hexagonal ZnO(10-10) on top of rhombohedral YOF(0001) by ML-r²SCAN+rVV10 with HSE06 band edges → valence band discontinuity ΔE_v (positive if higher in ZnO) 0.7 eV
antifluorite K2Te(110) on top of cubic BaSnO3(110) by ML-r²SCAN+rVV10 with HSE06 band edges → valence band discontinuity ΔE_v (positive if higher in K2Te) 1.8 eV
rock-salt LiF(100) on top of tetragonal CuGaTe2(110) by ML-r²SCAN+rVV10 with HSE06 band edges → valence band discontinuity ΔE_v (positive if higher in LiF) -5.0 eV
P-4m2 Si3Ge(112) [diamond structure (110)] on P21/c Ag2SiS3(10-1) by ML-r²SCAN+rVV10 with HSE06 band edges → valence band discontinuity ΔE_v (positive if higher in Si3Ge) 1.3 eV
trigonal La2O3(0001) on top of cubic Ge(110), fit 2 by ML-r²SCAN+rVV10 with HSE06 band edges → valence band discontinuity ΔE_v (positive if higher in La2O3) -3.3 eV
spinel ZnRh2O4(110) on top of anti-Ruddlesden–Popper Ca4Bi2O(001) by ML-r²SCAN+rVV10 with HSE06 band edges → valence band discontinuity ΔE_v (positive if higher in ZnRh2O4) -1.8 eV
cubic SrTe(100) on top of cubic C(111) by ML-r²SCAN+rVV10 with HSE06 band edges → valence band discontinuity ΔE_v (positive if higher in SrTe) 0.3 eV
cubic Lu2O3(110) on top of tetragonal Si3Ge(112) [diamond structure (110)] by ML-r²SCAN+rVV10 with HSE06 band edges → valence band discontinuity ΔE_v (positive if higher in Lu2O3) -3.7 eV